Machine-learning estimates for real and hypothetical materials

Compound	Space group	Functional	Mean linear thermal expansion at 300 K [ppm/K]
gallium tantalum oxide GaTa₇O₁₉	P6̄c2	ML-r2SCAN	4.2